A fitted model's guesses for known or invented materials (not simulated directly).

formula	symmetry	method	clamped-ion dielectric permittivity ε(∞)
MgGeSe3	P21/m	ML-HSE06	6.33
CuY2LiSe4	Pmc21	ML-HSE06	6.20